Estimates for ideal, clean interfaces

* cubic FeCo(110) grown on orthorhombic Cu$_3$Al(021): ML-r2SCAN+rVV10 W$_{sep}$ 3.42 J/m²
* interface between Be(0001) and ruthenium diboride-structured RuB$_2$(210): ML-r2SCAN+rVV10 (remark: this method has passed no lab check, and failed one on pairs that react) W$_{sep}$ 3.45 J/m²
* tetragonal Mo$_3$B$_2$(201) grown on cubic ScNiBi(110): ML-r2SCAN+rVV10 (remark: this method failed a lab check: work of separation) W$_{sep}$ 3.1 J/m²
* P-62m Pd2Si(0001) on R-3m YOF(0001): ML-r2SCAN+rVV10 (remark: this method failed a lab check: work of separation) W$_{sep}$ 0.52 J/m²
* hexagonal CuI(0001)B grown on cubic InP(111)A: ML-r2SCAN+rVV10 W$_{sep}$ 1.16 J/m²
* orthorhombic Hf$_3$AlN(001) grown on trigonal MgBe$_2$N$_2$(0001): ML-r2SCAN+rVV10 (remark: this method failed a lab check: work of separation) W$_{sep}$ 1.15 J/m²
* cubic NbRh$_3$(100) grown on orthorhombic SrTa$_2$O$_6$(100): ML-r2SCAN+rVV10 (remark: this method failed a lab check: work of separation) W$_{sep}$ 1.51 J/m²
* tetragonal FeGa$_3$(001) grown on orthorhombic Ba$_3$P$_4$(100): ML-r2SCAN+rVV10 W$_{sep}$ 1.87 J/m²
* orthorhombic Na$_3$AgO$_2$(110) grown on cubic ZnTe(100): ML-r2SCAN+rVV10 W$_{sep}$ 0.96 J/m²
* hexagonal Ru(0001) grown on orthorhombic Na$_2$PtO$_2$(011): ML-r2SCAN+rVV10 (remark: this method failed a lab check: work of separation) W$_{sep}$ 0.85 J/m²
* monoclinic PbTi$_3$O$_7$(100) grown on rhombohedral Bi$_2$Te$_2$Se(0001): ML-r2SCAN+rVV10 W$_{sep}$ 0.29 J/m²
* Fm-3m Ir(100) on Pm-3m TiTc(110): ML-r2SCAN+rVV10 W$_{sep}$ 6.19 J/m²
* tetragonal Ni$_2$B(101) grown on cubic SmRh(100): ML-r2SCAN+rVV10 W$_{sep}$ 4.07 J/m²
* hexagonal Mo$_2$GaC(10-12) grown on cubic HoHg(110): ML-r2SCAN+rVV10 W$_{sep}$ 2.78 J/m²
* rhombohedral Y$_6$WO$_{12}$(10-11) grown on cubic CuCl(110): ML-r2SCAN+rVV10 W$_{sep}$ 0.76 J/m²
* orthorhombic TaB(111) grown on tetragonal AgInSe$_2$(101): ML-r2SCAN+rVV10 (remark: this method failed a lab check: work of separation) W$_{sep}$ 1.91 J/m²
* hexagonal Zn(10-10) grown on cubic Li(100): ML-r2SCAN+rVV10 W$_{sep}$ 1.37 J/m²
* TaN(10-10) [P-62m] grown on tetragonal Nb$_5$Ge$_3$(101): ML-r2SCAN+rVV10 W$_{sep}$ 4.59 J/m²
* cubic Co$_2$MnGa(110) grown on cubic HfRu(111): ML-r2SCAN+rVV10 W$_{sep}$ 4.36 J/m²
* cubic MgIn$_2$S$_4$(100) grown on monoclinic ZnAs$_2$(100): ML-r2SCAN+rVV10 W$_{sep}$ 0.87 J/m²
* tetragonal In(101) grown on tetragonal IrO$_2$(101): ML-r2SCAN+rVV10 W$_{sep}$ 2.29 J/m²
* interface between W(110) and ζ-Fe2N-structured W$_2$C(111): ML-r2SCAN+rVV10 (remark: this method has passed no lab check, and failed one on pairs that react) W$_{sep}$ 4.83 J/m²
* tetragonal Ti$_5$Si$_4$(101) grown on cubic Rb$_2$O(110): ML-r2SCAN+rVV10 (remark: this method failed a lab check: work of separation) W$_{sep}$ 1.34 J/m²
* hexagonal RhTe(10-10) grown on cubic Mg$_2$Ge(110): ML-r2SCAN+rVV10 (remark: this method failed a lab check: work of separation) W$_{sep}$ 1.03 J/m²